Approximate values from a learned model for materials that may not exist (not simulated directly)

Mg0.1875Zn0.8125O/Al0.25Ga0.75N on ZnO(0001) / ML-HSE06 with spin–orbit coupling (remark: this method failed a lab check) / valence-band offset (Mg$_{0.1875}$Zn$_{0.8125}$O minus Al$_{0.25}$Ga$_{0.75}$N): 0.02 eV
(101) Lu$_{2}$PbS$_{4}$ surface (Pnma, #62) / an ML model of the study of adsorption in HSE06 (starting from r2SCAN's structures) / energy of oxygen adsorption with the Heyd–Scuseria–Ernzerhof (HSE06) functional: 0.67 eV
CuAu(101) on Sr-ended SrHfO3(101) (orthorhombic perovskite structure) / ML-r2SCAN+rVV10 (remark: this method failed a lab check) / interface separation energy: 0.97 J/m2
cubic SrTiO$_{3}$(100)/tetragonal Ba$_{2}$OTe(001) interface, lattice match 2 / ML-r2SCAN+rVV10 with HSE06 band edges / valence-band offset (SrTiO$_{3}$ minus Ba$_{2}$OTe): -2.12 eV
ZrPSe (Immm) / ML-HSE06 hybrid DFT / predicted energy band gap: 0.00 eV
LiAgAl$_{2}$S$_{4}$ (Pc, #7), S on the Al site (S$_{Al}$) / ML-HSE06 hybrid DFT (remark: further charges may be stable) / ε(−/0) − E$_{v}$: 1.63 eV
CoMnTeO$_{6}$ (P4$_{2}$nm, #102) / ML-r2SCAN+U / G: 98 GPa
Y$_{6}$Ge$_{2}$BiTe$_{3}$ (C2/m, #12), Ge_Bi–Bi_Ge double antisite, charge: 0 / ML-r2SCAN+rVV10 / formation energy of a pair of neighbouring anti-site defects: 0.12 eV
Cu2Si4Bi2AsP3 (C2), Si vacancy / ML-HSE06 hybrid DFT (remark: further charges may be stable) / ε(0/+) − E$_{v}$: 0.12 eV
GaCa–HfO$_{2}$ interface / ML-r2SCAN meta-GGA (remark: a learned potential made the glass) / work per unit area to separate the interface without relaxation: 2.56 J/m2
Fe$_{3}$GaSi$_{2}$ (P4/mmm, #123) / ML-DFT (PBEsol) / bulk modulus B: 245 GPa
monoclinic Pt$_{3}$Si(10$\bar{1}$)/tetragonal SrO$_{2}$(001) / ML-r2SCAN+rVV10 (remark: this method failed a lab check) / work of separation per unit area: 1.45 J/m2